Estimates for ideal, clean interfaces

* Fm-3m Co2FeSi(110) on Im-3m W(110): ML-estimated r2SCAN+rVV10 interfacial work of separation 5 J m⁻²
* hafnium dodecaboride (100) (Fm3̄m)/molybdenum(100) (Im3̄m): ML-estimated r2SCAN+rVV10 interfacial work of separation 5.9 J m⁻²
* platinum(001) bonded to orthorhombic perovskite-type yttrium orthoaluminate (001): ML-estimated r2SCAN+rVV10 (remark: this method failed a lab check: a work of adhesion's change between two substrates) interfacial work of separation 1.6 J m⁻²
* ThRh₃(111) (Pm3̄m)/barium titanate (110) (P4mm): ML-estimated r2SCAN+rVV10 (remark: this method failed a lab check: work of separation) interfacial work of separation 1.5 J m⁻²
* copper(100) (Fm3̄m)/ZrIr₃(100) (Pm3̄m): ML-estimated r2SCAN+rVV10 interfacial work of separation 4.1 J m⁻²
* zirconium monotelluride (101̄0) (P6̄m2)/Ir₃Si(101) (I4/mcm): ML-estimated r2SCAN+rVV10 interfacial work of separation 1.7 J m⁻²
* Nb₅N₆(0001) (P6₃/mcm)/beryllium carbide (111) (Fm3̄m): ML-estimated r2SCAN+rVV10 (remark: this method failed a lab check: work of separation) interfacial work of separation 2.5 J m⁻²
* beryllium(101̄0) (P6₃/mmc)/cobalt monosilicide (110) (P2₁3): ML-estimated r2SCAN+rVV10 interfacial work of separation 2.9 J m⁻²
* ytterbium(100) (Fm3̄m)/lithium chloride (100) (Fm3̄m): ML-estimated r2SCAN+rVV10 (remark: this method failed a lab check: work of separation) interfacial work of separation 0.4 J m⁻²
* tungsten mononitride (101̄0) (P6̄m2)/ScPdSb(100) (F4̄3m): ML-estimated r2SCAN+rVV10 (remark: this method failed a lab check: work of separation) interfacial work of separation 1.4 J m⁻²
* diyttrium carbide (101̄4) (R3̄m)/nickel(100) (Fm3̄m): ML-estimated r2SCAN+rVV10 interfacial work of separation 3.1 J m⁻²
* silica(100) (P4₁2₁2)/aluminum titanate (010) (Cmcm): ML-estimated r2SCAN+rVV10 interfacial work of separation 2 J m⁻²
* lanthanum yttrium oxide (100) (Pnma)/silicon diselenide (110) (Ibam): ML-estimated r2SCAN+rVV10 interfacial work of separation 0.3 J m⁻²
* ZnPtF₆(011̄2) (R3̄)/AgScO₂(0001) (R3̄m): ML-estimated r2SCAN+rVV10 interfacial work of separation 0.7 J m⁻²
* TaIr₃(111) (Pm3̄m)/gallium fluoride (0001) (R3̄c): ML-estimated r2SCAN+rVV10 (remark: this method failed a lab check: work of separation) interfacial work of separation 1.9 J m⁻²
* SrIn₂P₂(0001) (P6₃/mmc)/cadmium sulfide (0001)A (P6₃mc): ML-estimated r2SCAN+rVV10 interfacial work of separation 1.1 J m⁻²
* Immm Nb3B4(001) on P-4m2 InGaP2(100) [zincblende (110)]: ML-estimated r2SCAN+rVV10 (remark: this method failed a lab check: work of separation) interfacial work of separation 2.8 J m⁻²
* cobalt(111) (Fm3̄m)/calcium cyanamide (011̄2) (R3̄m): ML-estimated r2SCAN+rVV10 (remark: this method failed a lab check: work of separation) interfacial work of separation 0.8 J m⁻²
* erbium(0001) (P6₃/mmc)/IrGe₄(0001) (P3₁21): ML-estimated r2SCAN+rVV10 interfacial work of separation 3.6 J m⁻²
* LiTl(100) (Pm3̄m)/Ta₃Al₂C(100) (P4₁32): ML-estimated r2SCAN+rVV10 interfacial work of separation 2.1 J m⁻²
* molybdenum dioxide (100) (P4₂/mnm)/germanium dioxide (101̄0) (P3₁21): ML-estimated r2SCAN+rVV10 (remark: this method failed a lab check: work of separation) interfacial work of separation 2.8 J m⁻²
* rubidium chloride (100) (Fm3̄m)/silver thiophosphate (100) (Pmn2₁): ML-estimated r2SCAN+rVV10 interfacial work of separation 0.4 J m⁻²
* aluminum antimonide (111)B (F4̄3m)/aluminum phosphate (0001) (P3₁21): ML-estimated r2SCAN+rVV10 interfacial work of separation 0.7 J m⁻²
* antimony(0001) bonded to monazite-type lanthanum phosphate (001): ML-estimated r2SCAN+rVV10 (remark: this method failed a lab check: a work of adhesion's change between two substrates) interfacial work of separation 0.3 J m⁻²
* P42/nmc HfO2(100) on P63mc ZnO(11-20): ML-estimated r2SCAN+rVV10 interfacial work of separation 1.7 J m⁻²
* Nb₃Al₂C(100) (P4₁32)/indium(101) (I4/mmm): ML-estimated r2SCAN+rVV10 interfacial work of separation 2.4 J m⁻²
* Cmcm HfSi2(001) on Pnma Ni2Si(001): ML-estimated r2SCAN+rVV10 interfacial work of separation 3.8 J m⁻²
* nickel(111) bonded to Zr-terminated orthorhombic perovskite-type strontium zirconate (101): ML-estimated r2SCAN+rVV10 (remark: this method failed a lab check: a work of adhesion's change between two substrates) interfacial work of separation 1.6 J m⁻²
* CoGa₃(001) (P4₂/mnm)/beryllium(0001) (P6₃/mmc): ML-estimated r2SCAN+rVV10 interfacial work of separation 2.8 J m⁻²
* tantalum nitride (101̄0) (P6̄m2)/ZrRu(100) (Pm3̄m): ML-estimated r2SCAN+rVV10 interfacial work of separation 3.9 J m⁻²
* tin(100) (I4₁/amd)/CuAl(101̄) (C2/m): ML-estimated r2SCAN+rVV10 interfacial work of separation 1.6 J m⁻²
* LiPd(0001) (P6̄m2)/platinum manganese (110) (P4/mmm): ML-estimated r2SCAN+rVV10 interfacial work of separation 3.4 J m⁻²